Estimates for ideal, clean interfaces

crystal; theory; remark; W_sep [J m⁻²]
orthorhombic CuSe2(010) on a hexagonal GaS(0001) substrate; ML-estimated r2SCAN+rVV10; this method failed a lab check: work of separation; 0.2
hexagonal Zr5Ge3(10-10) on an oP10-CrB4(101) substrate; ML-estimated r2SCAN+rVV10; -; 3.8
orthorhombic Ag2BaSnSe4(010) on a cubic GaAs(111)B substrate; ML-estimated r2SCAN+rVV10; -; 0.6
tetragonal MnIr(110) on a monoclinic NbTe2(10-1) substrate; ML-estimated r2SCAN+rVV10; -; 1.9
H-phase Ti2AlN(0001) on a chalcopyrite MgGeP2(100) substrate; ML-estimated r2SCAN+rVV10; this method failed a lab check: work of separation; 3.3
rutile-type IrO2(110) on an α-Co2Si(100) substrate; ML-estimated r2SCAN+rVV10; -; 3.5
anti-ThCr2Si2-type Gd2BiO2(101) on a monoclinic Hf2Te(001) substrate; ML-estimated r2SCAN+rVV10; -; 1.2
cubic CoSi2(111) on a tetragonal TmOI(001) substrate; ML-estimated r2SCAN+rVV10; this method failed a lab check: work of separation; 0.2
orthorhombic BaNb2O6(010) on a monoclinic HfSe3(001) substrate; ML-estimated r2SCAN+rVV10; -; 0.3
trigonal MgI2(01-11) on a rhombohedral MgCN2(01-12) substrate; ML-estimated r2SCAN+rVV10; -; 0.3
P6/mmm HfB2(0001) on Im-3m Ta(111); ML-estimated r2SCAN+rVV10; -; 5.5
Ce(001)/Ti-terminated 211 MAX-structured Ti2SnC(0001) interface; ML-estimated r2SCAN+rVV10; this method has passed no lab check, and failed one on pairs that react; 2.8
hexagonal Si3N4(10-10) on a rhombohedral RbErS2(0001) substrate; ML-estimated r2SCAN+rVV10; -; 0.6
cubic ScPt3(111) on a TiO2(100) [P42/mnm] substrate; ML-estimated r2SCAN+rVV10; this method failed a lab check: work of separation; 1.1
bcc Cr(100) on a B2 SmRh(100) substrate; ML-estimated r2SCAN+rVV10; -; 4
cubic Sr3SnO(110) on a SiC(110) [F-43m] substrate; ML-estimated r2SCAN+rVV10; this method failed a lab check: work of separation; 1.5
hexagonal TaB2(10-12) on a cubic Yb(111) substrate; ML-estimated r2SCAN+rVV10; -; 3
AgMg(110)/β-YF3-structured YF3(111) interface; ML-estimated r2SCAN+rVV10; this method failed a lab check: a work of adhesion's change between two substrates; 0.7
cubic TaC(100) on an orthorhombic Sr2Si(001) substrate; ML-estimated r2SCAN+rVV10; this method failed a lab check: work of separation; 1
tetragonal Hf2Ge(112) on an antifluorite Ir2P(100) substrate; ML-estimated r2SCAN+rVV10; -; 5.1
FeB-type TiB(210) on a face-centered cubic Au(100) substrate; ML-estimated r2SCAN+rVV10; -; 3.1
hexagonal SrPd5(0001) on a trigonal Ti3O(0001) substrate; ML-estimated r2SCAN+rVV10; -; 5.8
TiN(001)/MgB-terminated aluminium diboride-structured MgB2(10−14) interface; ML-estimated r2SCAN+rVV10; this method has passed no lab check, and failed one on pairs that react; 1.6
L12 TmIn3(100) on a cubic PtAl(100) substrate; ML-estimated r2SCAN+rVV10; -; 2.4
tetragonal Hf3Te2(001) on a H-phase Ti2AlN(0001) substrate; ML-estimated r2SCAN+rVV10; -; 2
cubic PrH2(110) on a tetragonal Ta3B2(110) substrate; ML-estimated r2SCAN+rVV10; -; 2.6
cubic LaH2(110) on an AlB2-type ThNi2(0001) substrate; ML-estimated r2SCAN+rVV10; -; 2.4
hexagonal ZrB2(0001) on a cubic CoAl2O4(111) substrate; ML-estimated r2SCAN+rVV10; this method failed a lab check: work of separation; 2.5
P6/mmm YCo5(0001) on P63/mmc Zn(0001); ML-estimated r2SCAN+rVV10; -; 3.4
Fm-3m Cu(100) on P3121 GeO2(10-11); ML-estimated r2SCAN+rVV10; this method failed a lab check: work of separation; 1.9
monoclinic TiS3(001) on a rhombohedral RbSmO2(10-14) substrate; ML-estimated r2SCAN+rVV10; -; 0.7
I4/mcm CuAl2(101) on I4/mmm Ca4Bi2O(001); ML-estimated r2SCAN+rVV10; this method failed a lab check: work of separation; 1